Estimates for ideal, clean interfaces

crystal	functional	remark	interfacial work of separation [J/m^2]
ScPt$_3$(110) [Pm$\bar{3}$m] on a NaInSe$_2$(10$\bar{1}$4) [R$\bar{3}$m] substrate	estimated r²SCAN+rVV10	this method failed a lab check: work of separation	1.85
Ba$_4$As$_2$O(001) [I4/mmm] on a TcP$_3$(100) [Pnma] substrate	estimated r²SCAN+rVV10	-	0.93
PdCu$_3$(110) [Pm$\bar{3}$m] on a Ca$_3$SiO(100) [Pnma] substrate	estimated r²SCAN+rVV10	this method failed a lab check: work of separation	2.31
CrB$_4$(001) [Pnnm] on a Li(111) [Im$\bar{3}$m] substrate	estimated r²SCAN+rVV10	-	2.5
Nb$_3$Te(100) [Pm$\bar{3}$n] on a GaP(100) [F$\bar{4}$3m] substrate	estimated r²SCAN+rVV10	this method failed a lab check: work of separation	3.04
Ru$_2$Si(100) [Pnma] on a ZrGe(001) [Pnma] substrate	estimated r²SCAN+rVV10	-	4.64
I4/mmm TiH2(112) on Pm-3m Ni3Si(100)	estimated r²SCAN+rVV10	-	3.46
ThOTe(001) [P4/nmm] on a CsICl$_2$(11$\bar{2}$0) [R$\bar{3}$m] substrate	estimated r²SCAN+rVV10	-	0.2
Fd-3m SrPd2(100) on Pm-3n Mo3Si(100)	estimated r²SCAN+rVV10	-	2.93
ThP(100) [Fm$\bar{3}$m] on a NaI(100) [Fm$\bar{3}$m] substrate	estimated r²SCAN+rVV10	this method failed a lab check: work of separation	0.36
I4/mcm W5Si3(100) on Fm-3m HfC(100)	estimated r²SCAN+rVV10	-	2
Ccce AuSn4(110) on Fm-3m NbN(100)	estimated r²SCAN+rVV10	-	1.04
R-3m NaScO2(10-14) on Pm-3m RbCaF3(100)	estimated r²SCAN+rVV10	-	1.19
Pnma SrZrO3(101) on Pnma SrHfO3(010)	estimated r²SCAN+rVV10	-	2.97
ThRh$_3$(100) [Pm$\bar{3}$m] on a Cu$_2$GeTe$_3$(010) [Imm2] substrate	estimated r²SCAN+rVV10	-	2.83
OsAl$_2$(001) [I4/mmm] on an AgCd$_2$GaS$_4$(100) [Pmn2$_1$] substrate	estimated r²SCAN+rVV10	-	1.5